Estimates for ideal, clean interfaces

Task: estimate the estimated r2SCAN+rVV10 result for P6/mmm YSi2(11-20) on Pnnm Ti2Se(010).
Answer: work of separation 2.17 J/m²

Task: estimate the estimated r2SCAN+rVV10 result for Fm-3m Ca(111) on Fm-3m Co2FeAl(111).
Answer: work of separation 3.13 J/m²

Q: What does estimated r2SCAN+rVV10 give for tetragonal SnF<sub>4</sub> (001) on a tetragonal LaOCl (001) substrate?
A: The work of separation is 0.53 J/m².

Task: estimate the estimated r2SCAN+rVV10 result for CrSi2-type TaGe<sub>2</sub> (10-10) on a L12 ScRh<sub>3</sub> (100) substrate.
Answer: work of separation 4.66 J/m²